ML estimates for real and hypothetical materials (not simulated directly)

Ti2RhZn (P4/mmm, #123) / ML-MS2 / predicted energy band gap: 0.0 eV
C3H7MnNO6 (Pna2_1, #33) / ML-r2SCAN+U / predicted energy band gap: 3.8 eV
Mg2Ag9Ga (P4/mmm) / ML-DFT (r2SCAN) / predicted energy band gap: 0.0 eV
CuC3N3H4Cl (P-1) / ML-r2SCAN+rVV10 / predicted energy band gap: 2.2 eV
Sr2Zr2Zn2CuNi4 (Cmmm, #65) / ML-DFT (r2SCAN) / predicted energy band gap: 0.0 eV
Ca2Pd3Ga4Si (P-4m2, #115) / ML-DFT (r2SCAN) / predicted energy band gap: 0.0 eV
C6H14N8PdO2 (P2_1/c, #14) / ML-r2SCAN+rVV10 / predicted energy band gap: 2.6 eV
BaZn6GaAg (P4/mmm) / ML-DFT (r2SCAN) / predicted energy band gap: 0.0 eV
BaBi2O4 (I4/mmm, #139) / ML-r2SCAN+rVV10 / predicted energy band gap: 0.5 eV
Tl4Co6Pd10Ru5 (Pnma, #62) / ML-DFT (r2SCAN) / predicted energy band gap: 0.0 eV
CaMn2Al8Sn (P4/mmm) / ML-DFT (r2SCAN) / predicted energy band gap: 0.0 eV
Be5Ti6SnO18 (Pmm2) / ML-r2SCAN+rVV10 / predicted energy band gap: 1.5 eV
Ac2AlP3 (Pnma, #62) / ML-r2SCAN+rVV10 / predicted energy band gap: 0.4 eV
C14H8ClInHgNO3 (P2_1, #4) / ML-r2SCAN+rVV10 / predicted energy band gap: 2.2 eV
Y5Zr2Ta3Os10 (I-4, #82) / ML-DFT (r2SCAN) / predicted energy band gap: 0.0 eV
Ca3Cd9Co2 (Pnma, #62) / ML-DFT (r2SCAN) / predicted energy band gap: 0.0 eV